Machine-learning estimates, not calculations

cubic YZn(110)/fcc Au(110) interface by surrogate r2SCAN+rVV10 => work of separation 3.22 J m-2
cubic Yb(111)/tetragonal Ta2Si(101) interface by surrogate r2SCAN+rVV10 => work of separation 2.31 J m-2
perovskite Ti3AlC(111)/tetragonal TaO2(100) interface by surrogate r2SCAN+rVV10 => work of separation 3.54 J m-2
orthorhombic ScGe(001)/tetragonal Cu2HgGeS4(110) interface by surrogate r2SCAN+rVV10 (remark: this method failed a lab check: work of separation) => work of separation 1.89 J m-2
orthorhombic CrB(111)/orthorhombic AlInN2(100) [wurtzite (11-20)] interface by surrogate r2SCAN+rVV10 (remark: this method failed a lab check: work of separation) => work of separation 2.43 J m-2
tetragonal Ba2Nb5O9(001)/trigonal Ge2As2Te5(0001) interface by surrogate r2SCAN+rVV10 (remark: this method failed a lab check: work of separation) => work of separation 0.93 J m-2
P4/nmm PrOBr(001) on I41/a CaMoO4(001) by surrogate r2SCAN+rVV10 => work of separation 0.31 J m-2
cubic Nb3Pt(110)/pyrochlore Bi2Ru2O7(110) interface by surrogate r2SCAN+rVV10 => work of separation 4.98 J m-2